1. Ag5LaCl8 (I-4m2): ML-DFT-r2SCAN electron effective mass m_n* (density of states) 0.39 m_0
2. Fm-3m GeTe(100) on P-4m2 Ga2AsP(100) [zincblende (110)]: ML-r2SCAN+rVV10 minimum distance across the interface d_min 2.45 angstrom
3. C12H19N3O4 (Pc): ML-r2SCAN+rVV10 shifted to the HSE06 gap zero-frequency electronic birefringence Δn(0) 0.259
4. Pr3AsSe3 (R3c): ML-DFT-HSE06 (remark: 4f levels left out) predicted band-gap energy (incl. SOC) 1.17 eV